These calculated values have been blurred a little, so none is exact

- germanium, S_Ge-Sb_Ge complex: approximate HSE06 complex binding energy, S_Ge(0) + Sb_Ge(+1) → S_Ge–Sb_Ge(+1) 0.5 eV
- alpha-quartz SiO2 in P3221, Al on Si's site next to Hf on Si's site: approximate HSE06 position of the 0/-1 level above the VBM 1.77 eV
- rutile GeO2, nitrogen at an oxygen site beside aluminum at a germanium site: approximate HSE06 (remark: Al_Ge–N_O(+4) may not be converged; N_O(+5) can rearrange into a lower defect; N_O(+5) may not be converged; the host may rearrange around N_O(+5)) binding energy for E_F pinned at the valence band's top 3.02 eV
- monoclinic HfO2, La on Hf's site next to interstitial H: approximate HSE06 (remark: the host may rearrange around La_Hf–H_i(+2); the host may rearrange around La_Hf(+1)) reaction energy gain for La_Hf(+1) + H_i(+1) → La_Hf–H_i(+2) -0.24 eV
- cubic Sc2O3, nearest-neighbor pair of the O vacancy and Si replacing a Sc atom: approximate HSE06 binding energy (positive if they attract) (Si_Sc(-1) + v_O(0) → Si_Sc–v_O(-1)) 1.22 eV
- monoclinic Ga2O3, 1NN complex of substitutional Cl on the O site with Li on the Ga sublattice: approximate HSE06 thermodynamic charge transition level (0/-1) from the valence band 1.08 eV
- Cu2O in Pn-3m, vacancy of O next to interstitial H: approximate HSE06 (remark: the host may rearrange around H_i(-1)) binding energy (positive if they attract) (v_O(0) + H_i(-1) → v_O–H_i(-1)) 1.11 eV
- Hf0.5Zr0.5O2 in hafnia's polar orthorhombic form, with Hf and Zr in alternate (001) planes, W substituting for Hf next to Y substituting for Zr: approximate HSE06 (remark: some electrons of W_Hf–Y_Zr(-5) may be the host's own; some electrons of W_Hf–Y_Zr(-7) may be the host's own; W_Hf–Y_Zr(-7) may not be converged) ε(-5/-7) − E_V 5.44 eV